Estimates, from a fitted model

Columns: ML-estimated Debye temperature Θ_D [K]; ML-estimated enthalpy of formation [eV atom⁻¹]; ML-estimated bulk modulus B [GPa]; ML-estimated shear modulus [GPa]; ML-estimated thermal conductivity [W/m·K]
Ag<sub>2</sub>K<sub>4</sub>Ge<sub>2</sub>O<sub>7</sub> = 260 -1.6 45.6 15.2 1.08
Pt<sub>4</sub>Re<sub>2</sub>Te<sub>8</sub> = 160 -0.21 47.6 24.1 5.9
NbTe<sub>3</sub>As = 210 -0.36 47.0 25.1 1.23
Ir<sub>3</sub>Zr<sub>3</sub>C = 270 -0.9 231 72 4.23
Re<sub>0.58</sub>Mo<sub>0.42</sub> = 370 0.01 320 133 22.8
RuScAs (P-62m, hexagonal) = 380 -1.0 158 84 12.6
CeSi1.82Pt0.18 = 330 -0.8 94 54 1.85
Cu<sub>2</sub>Cs<sub>5</sub>O<sub>6</sub> = 170 -1.2 27.9 10.5 1.05
Eu<sub>0.15</sub>Sr<sub>0.85</sub>Pd<sub>3</sub>Ge = 230 -0.71 101 38.4 14.9
MnTaS<sub>2</sub> = 300 -1.0 97 53 8.1
Sr<sub>0.788</sub>Ba<sub>0.197</sub>Ca<sub>0.007</sub>VO<sub>2.91</sub> = 560 -3.0 176 95 8.7
Ce<sub>2</sub>H<sub>6</sub>Ru = 350 -0.65 74 40.4 3.62
VAlCa<sub>5</sub>Rb<sub>6</sub>N<sub>8</sub> = 290 -0.78 52 22.3 1.63
Cr<sub>0.7</sub>Ru<sub>0.3</sub> = 480 0.03 229 96 10.3
PrTeP = 260 -1.4 65 35.9 1.62
CuMgAs<sub>2</sub> = 260 -0.33 67 25.3 10.1
Ga<sub>2</sub>Pd = 250 -0.51 112 26.5 54
BiMgRb = 190 -0.56 22.8 14.0 2.57
NdRhPd = 230 -0.76 128 42.0 18.1
Hg<sub>2</sub>CeCs (I-4m2, tetragonal) = 100 -0.38 22.1 10.0 6.4
CsZnFeCl6 = 160 -1.5 15.5 7.5 1.18
MnTi<sub>3</sub>Gd<sub>4</sub>P<sub>2</sub>O<sub>16</sub> = 460 -3.3 145 61 2.06
Bi<sub>2</sub>Eu = 140 -0.75 42.9 18.8 8.5
Ta2V2.9Si1.1 = 400 -0.38 204 99 14.3
SrPt2Cd2 = 190 -0.57 86 27.4 55
Y3Pd4Sn4 = 260 -0.9 97 39.2 10.2
Ir<sub>2</sub>Eu = 220 -0.58 174 67 11.0
RhBi<sub>3</sub>Lu = 150 -0.50 74 24.5 7.3
EuCo2Ge = 260 -0.41 86 44.4 12.8
AuIO<sub>2</sub> = 160 -0.19 49.7 16.1 1.88
Ag6ZnS4 = 180 -0.25 58 16.1 0.317
Pt<sub>2</sub>Ti = 310 -0.8 218 91 22.8